# Neural-network predictions for known or invented materials (not calculations)

Formula	Space group	Case	Functional	Remark	Formation energy (EF = Eg/2) [eV]
hexagonal copper indium oxide	P6_3/mmc, No. 194	F at the O position, in the growth regime where the defect forms most readily	ML-r²SCAN with HSE06 band edges	further charges may be stable	1.11
tetragonal MgBeSe2	I-42d, No. 122	W at the Be position, in the growth regime where the defect forms most readily	ML-r²SCAN with HSE06 band edges	further charges may be stable	3.09